Values estimated by a neural network:

Ca3As2P (P-62m) was studied in ML-HSE, where its optical dielectric constant equals 7.74. Cu₃Hf₃Ru₃Sc₇Y (Pmm2) was studied in ML-r²SCAN, where its ΔEf equals -0.33 eV/atom. Within ML-r²SCAN, Cl₅Dy₃O₂ (Pnma) (temp. 300 K) is found to have a kL (no isotope scattering) of 1.38 W/(m K). Within ML-r2SCAN+rVV10, bcc Nb(110) on tetragonal MoSi₂(101), fit 3 (remark: this method failed a lab check) is found to have a separation work of 4.33 J/m².